# Properties predicted by machine learning for real and hypothetical materials (not simulated directly)

We ran ML-r2SCAN+rVV10 on rhombohedral Cl5Li2NaNb4Rh2Sr8 (R-3m, rhombohedral) and found that its incompressibility is 35 GPa.
When the Y5Sn3/AlSb(001) interface is calculated with ML-r²SCAN, the interfacial energy γ is -0.3 J m-2.